Surrogate-model predictions

We ran ML-r2SCAN+rVV10 on orthorhombic YCrO3(100) covered by rhombohedral TeO3(01-12) and found that its interfacial work of separation is 2.7 J/m2.